Formula & Method & Remark & Result \\
\hline
LaScO3/LaAl0.5In0.5O3 on NdGaO3(001) & an ML model of a dielectric-dependent hybrid + SOC & this method failed a lab check & conduction band step from LaScO$_{3}$ to LaAl$_{0.5}$In$_{0.5}$O$_{3}$ 0.07 eV \\
junction between β-In$_{0.5}$Al$_{0.5}$GaO$_{3}$ and β-Al$_{1.25}$In$_{0.5}$Ga$_{0.25}$O$_{3}$ on a (001) β-AlIn$_{0.5}$Ga$_{0.5}$O$_{3}$ substrate & an ML model of a dielectric-dependent hybrid + SOC & this method failed a lab check & conduction band step from β-Al$_{0.5}$In$_{0.5}$GaO$_{3}$ to β-Al$_{1.25}$In$_{0.5}$Ga$_{0.25}$O$_{3}$ 0.45 eV \\
β-Al0.75Ga1.25O3/β-Al0.25In0.5Ga1.25O3 on β-Al0.25Ga1.75O3(−201) & an ML model of a dielectric-dependent hybrid + SOC & this method failed a lab check & conduction band step from β-Al$_{0.75}$Ga$_{1.25}$O$_{3}$ to β-Al$_{0.25}$In$_{0.5}$Ga$_{1.25}$O$_{3}$ -0.69 eV \\
junction between LaY$_{0.25}$Al$_{0.75}$O$_{3}$ and Ag$_{0.5}$K$_{0.5}$TaO$_{3}$ on a (001) LaScO$_{3}$ substrate & an ML model of a dielectric-dependent hybrid + SOC & this method failed a lab check & conduction band step from LaAl$_{0.75}$Y$_{0.25}$O$_{3}$ to K$_{0.5}$Ag$_{0.5}$TaO$_{3}$ -2.34 eV \\
junction between SrSnO$_{3}$ and AgTaO$_{3}$ on a (001) YLaO$_{3}$ substrate & an ML model of a dielectric-dependent hybrid + SOC & this method failed a lab check & conduction band step from SrSnO$_{3}$ to AgTaO$_{3}$ 0.29 eV \\
junction between PbHfO$_{3}$ and LaSc$_{0.5}$Ga$_{0.5}$O$_{3}$ on a (001) K$_{0.5}$Na$_{0.5}$TaO$_{3}$ substrate & an ML model of a dielectric-dependent hybrid + SOC & this method failed a lab check & conduction band step from PbHfO$_{3}$ to LaGa$_{0.5}$Sc$_{0.5}$O$_{3}$ 2.78 eV \\
junction between Pb$_{0.5}$Ca$_{0.5}$ZrO$_{3}$ and AgTaO$_{3}$ on a (001) BiScO$_{3}$ substrate & an ML model of a dielectric-dependent hybrid + SOC & this method failed a lab check & conduction band step from Ca$_{0.5}$Pb$_{0.5}$ZrO$_{3}$ to AgTaO$_{3}$ -1.60 eV \\
junction between β-Al$_{0.25}$In$_{0.25}$Ga$_{1.5}$O$_{3}$ and β-Al$_{1.25}$In$_{0.5}$Ga$_{0.25}$O$_{3}$ on a (001) β-Al$_{0.75}$Ga$_{1.25}$O$_{3}$ substrate & an ML model of a dielectric-dependent hybrid + SOC & this method failed a lab check & conduction band step from β-Al$_{0.25}$In$_{0.25}$Ga$_{1.5}$O$_{3}$ to β-Al$_{1.25}$In$_{0.5}$Ga$_{0.25}$O$_{3}$ 0.40 eV \\
junction between YSc$_{0.25}$Ga$_{0.75}$O$_{3}$ and LaGa$_{0.25}$Al$_{0.75}$O$_{3}$ on a (001) YGa$_{0.75}$Sc$_{0.25}$O$_{3}$ substrate & an ML model of a dielectric-dependent hybrid + SOC & this method failed a lab check & conduction band step from YGa$_{0.75}$Sc$_{0.25}$O$_{3}$ to LaAl$_{0.75}$Ga$_{0.25}$O$_{3}$ -0.69 eV \\
YGa0.75Lu0.25O3/LaGa0.5Sc0.5O3 on SrTiO3(001) & an ML model of a dielectric-dependent hybrid + SOC & this method failed a lab check & conduction band step from YGa$_{0.75}$Lu$_{0.25}$O$_{3}$ to LaGa$_{0.5}$Sc$_{0.5}$O$_{3}$ 0.47 eV \\
junction between β-Ga$_{2}$O$_{3}$ and β-Al$_{0.75}$In$_{0.5}$Ga$_{0.75}$O$_{3}$ on a ($\bar{2}$01) β-Al$_{0.25}$Ga$_{1.75}$O$_{3}$ substrate & an ML model of a dielectric-dependent hybrid + SOC & this method failed a lab check & conduction band step from β-Ga$_{2}$O$_{3}$ to β-Al$_{0.75}$In$_{0.5}$Ga$_{0.75}$O$_{3}$ 0.18 eV \\
junction between β-Al$_{1.25}$In$_{0.25}$Ga$_{0.5}$O$_{3}$ and β-Ga$_{1.5}$Al$_{0.5}$O$_{3}$ on a (010) β-Al$_{0.25}$In$_{0.25}$Ga$_{1.5}$O$_{3}$ substrate & an ML model of a dielectric-dependent hybrid + SOC & this method failed a lab check & conduction band step from β-Al$_{1.25}$In$_{0.25}$Ga$_{0.5}$O$_{3}$ to β-Al$_{0.5}$Ga$_{1.5}$O$_{3}$ -0.28 eV \\
junction between Y$_{0.5}$La$_{0.5}$ScO$_{3}$ and CaSnO$_{3}$ on a (001) KSbO$_{3}$ substrate & an ML model of a dielectric-dependent hybrid + SOC & this method failed a lab check & conduction band step from La$_{0.5}$Y$_{0.5}$ScO$_{3}$ to CaSnO$_{3}$ -2.12 eV \\
junction between BaTiO$_{3}$ and Na$_{0.5}$K$_{0.5}$NbO$_{3}$ on a (001) SrTiO$_{3}$ substrate & an ML model of a dielectric-dependent hybrid + SOC & this method failed a lab check & conduction band step from BaTiO$_{3}$ to K$_{0.5}$Na$_{0.5}$NbO$_{3}$ -0.44 eV \\
junction between SrTi$_{0.5}$Sn$_{0.5}$O$_{3}$ and CaZrO$_{3}$ on a (001) CaZrO$_{3}$ substrate & an ML model of a dielectric-dependent hybrid + SOC & this method failed a lab check & conduction band step from SrSn$_{0.5}$Ti$_{0.5}$O$_{3}$ to CaZrO$_{3}$ 0.94 eV \\
β-In0.25Ga1.75O3/β-AlGaO3 on β-Al0.5In0.25Ga1.25O3(010) & an ML model of a dielectric-dependent hybrid + SOC & this method failed a lab check & conduction band step from β-In$_{0.25}$Ga$_{1.75}$O$_{3}$ to β-AlGaO$_{3}$ 1.28 eV \\
β-Al0.75In0.25GaO3/β-AlGaO3 on β-Al0.25In0.25Ga1.5O3(−201) & an ML model of a dielectric-dependent hybrid + SOC & this method failed a lab check & conduction band step from β-Al$_{0.75}$In$_{0.25}$GaO$_{3}$ to β-AlGaO$_{3}$ 0.25 eV \\
junction between SrSnO$_{3}$ and LaScO$_{3}$ on a (001) BaSnO$_{3}$ substrate & an ML model of a dielectric-dependent hybrid + SOC & this method failed a lab check & conduction band step from SrSnO$_{3}$ to LaScO$_{3}$ 2.63 eV \\
junction between Pb$_{0.5}$Sr$_{0.5}$HfO$_{3}$ and KNbO$_{3}$ on a (001) K$_{0.5}$Ag$_{0.5}$SbO$_{3}$ substrate & an ML model of a dielectric-dependent hybrid + SOC & this method failed a lab check & conduction band step from Sr$_{0.5}$Pb$_{0.5}$HfO$_{3}$ to KNbO$_{3}$ -1.93 eV \\
β-AlGaO3/β-AlIn0.5Ga0.5O3 on β-Al1.25In0.5Ga0.25O3(−201) & an ML model of a dielectric-dependent hybrid + SOC & this method failed a lab check & conduction band step from β-AlGaO$_{3}$ to β-AlIn$_{0.5}$Ga$_{0.5}$O$_{3}$ -0.45 eV \\
junction between LaAlO$_{3}$ and Na$_{0.5}$K$_{0.5}$NbO$_{3}$ on a (001) SrTiO$_{3}$ substrate & an ML model of a dielectric-dependent hybrid + SOC & this method failed a lab check & conduction band step from LaAlO$_{3}$ to K$_{0.5}$Na$_{0.5}$NbO$_{3}$ -2.33 eV \\
junction between KNb$_{0.25}$Ta$_{0.75}$O$_{3}$ and SrSn$_{0.75}$Zr$_{0.25}$O$_{3}$ on a (001) NaNbO$_{3}$ substrate & an ML model of a dielectric-dependent hybrid + SOC & this method failed a lab check & conduction band step from KTa$_{0.75}$Nb$_{0.25}$O$_{3}$ to SrZr$_{0.25}$Sn$_{0.75}$O$_{3}$ 1.88 eV \\
junction between SrTiO$_{3}$ and PbGe$_{0.25}$Ti$_{0.75}$O$_{3}$ on a (001) LSAT substrate & an ML model of a dielectric-dependent hybrid + SOC & this method failed a lab check & conduction band step from SrTiO$_{3}$ to PbTi$_{0.75}$Ge$_{0.25}$O$_{3}$ -0.06 eV \\
junction between Sr$_{0.5}$Pb$_{0.5}$Zr$_{0.25}$Sn$_{0.75}$O$_{3}$ and Ag$_{0.5}$Na$_{0.5}$TaO$_{3}$ on a (001) PbSnO$_{3}$ substrate & an ML model of a dielectric-dependent hybrid + SOC & this method failed a lab check & conduction band step from Sr$_{0.5}$Pb$_{0.5}$Zr$_{0.25}$Sn$_{0.75}$O$_{3}$ to Na$_{0.5}$Ag$_{0.5}$TaO$_{3}$ -0.99 eV \\